All results below come from a machine-learned surrogate that estimates what the named method would give; none is a calculation or measurement. Some random noise has been added.

Q: What is the estimated r2SCAN impurity-modified work of separation for the Cr(110)-on-SiO₂(101) (α-cristobalite type) interface carrying 5.7e14 atoms/cm² of B (remark: not checked against measurements)? A: about 0.0 J/m2.
When the Ag-Pd pair (Ag_Si–Pd_i) in zinc blende Si0.5Ge0.5 (ordered alloy structure) is treated with estimated HSE06, the Eb (isolated defects minus complex) for neutral defects is 1.3 eV.
The work of separation (relaxed, with the impurity staying on whichever surface gives the lower energy) for the Ta(110)/molybdenum disilicide-structured WSi₂(101) interface after the addition of O at 12.3 atoms per nm² (remark: not checked against measurements), according to estimated r2SCAN, is 0.6 J/m2.
If you need the binding energy (positive if they attract) (between neutral defects) for a defect pair of Li incorporated on the Ge sublattice and Ca incorporated on the Ge sublattice in zinc-blende Si<sub>0.5</sub>Ge<sub>0.5</sub> (F-43m, ordered arrangement of the alloy atoms), estimated HSE06 gives 3.23 eV.
